Estimates, from a fitted model

# ML-estimated formation enthalpy [eV atom⁻¹]; ML-estimated bulk modulus B [GPa]
HfLa: -0.04 48.1
ZnGdCl5: -2.12 30.0
NiO6: -0.23 24.2
Ti2SeO6: -2.45 87
HfB0.4Zn2.6: -0.38 117
Ba2AsBr: -1.83 27.2
Nd2Te2Mo2O13: -2.29 67
Cs4CdAs2Cl12: -1.53 16.0
Cu2S3Se: -0.18 78
Fe2GeO5: -1.77 157
PbWC2: 0.23 133
silicon sesquioxide (Si2O3): -2.74 38.1
In2RuS5: -0.64 59
Al0.25Nd0.75CoO2.968: -2.55 185
Ru0.94Zn0.06O2 (P4_2/mnm, #136): -1.09 269
NbPd: -0.32 198
SrSe6: -0.59 21.6
Tm3Pb3CBr3O8: -2.36 59
niobium tetraiodide (NbI4): -0.53 16.0
NaFeH2SiO5: -2.02 77
Zr0.98Ti0.02MoFe (P6_3/mmc, #194): -0.18 167
Ti0.6Mg0.4N: -1.60 192
CsNd3MnFe3O13: -2.53 128
GaRu2: -0.14 238
AlIn: 0.02 54
CaNb2F12: -3.41 23.2
CrCo2: 0.05 209
Li16.42Si3.96Zn0.04: -0.24 28.1
Li2MgSi: -0.32 41.9
In6H4BCl: -0.06 34.2
Y(ONa)3: -2.44 73
Zn2SiH2Se5: -0.58 35.0